Output of a DFT surrogate for possibly hypothetical materials:

Ba₇Al₁₂V₇Pd₇Rh₁₄ in P4mm, no. 99, single Ba ↔ V site swap, charge: 0 by ML-r²SCAN => close anti-site pair energy 3.55 eV
AuZn4 in I4/m, Zn and Au on each other's sites, charge: 0 by ML-r²SCAN => close anti-site pair energy 0.25 eV
Ce4Mo4Al7C3 in P-1, Mo and Al on each other's sites, charge: 0 by ML-r²SCAN => close anti-site pair energy 1.79 eV
ZrNiTi in P-62m, Ti and Ni on each other's sites, charge: 0 by ML-r²SCAN => close anti-site pair energy 1.19 eV
YSF in P4/nmm, no. 129, single F ↔ S site swap, charge: 0 by ML-r²SCAN => close anti-site pair energy 2.22 eV
La3Mg4Sn4 in Immm, Sn and Mg on each other's sites, charge: 0 by ML-r²SCAN => close anti-site pair energy 1.44 eV
CsTi2MoO3F9 in Pa-3, Mo and Cs on each other's sites, charge: 0 by ML-r²SCAN => close anti-site pair energy 5.67 eV
RbTeO₂(NO₃)₃ in R3̄c, no. 167, single Rb ↔ Te site swap, charge: 0 by ML-r²SCAN => close anti-site pair energy 5.24 eV
CuAl₃Ge₂ in Pbcn, no. 60, single Al ↔ Ge site swap, charge: 0 by ML-r²SCAN => close anti-site pair energy 0.57 eV
Sr₂Bi₂O₂S₃ in C2/m, no. 12, single Bi ↔ Sr site swap, charge: 0 by ML-r²SCAN => close anti-site pair energy 0.64 eV
Al3In9HgP14 in P4mm, Al and In on each other's sites, charge: 0 by ML-r²SCAN => close anti-site pair energy -0.24 eV
HfRhGe in Pnma, no. 62, single Ge ↔ Rh site swap, charge: 0 by ML-r²SCAN => close anti-site pair energy 2.14 eV
Ti₅ZnSn₃ in P6₃/mcm, no. 193, single Sn ↔ Zn site swap, charge: 0 by ML-r²SCAN => close anti-site pair energy 1.05 eV
AgInMo₂O₈ in P2/c, no. 13, single Ag ↔ In site swap, charge: 0 by ML-r²SCAN => close anti-site pair energy 0.80 eV
SrMg in Pm-3m, Sr and Mg on each other's sites, charge: 0 by ML-r²SCAN => close anti-site pair energy 1.07 eV
MgP₂O₄ in I4₁/a, no. 88, single Mg ↔ P site swap, charge: 0 by ML-r²SCAN+U => close anti-site pair energy 2.33 eV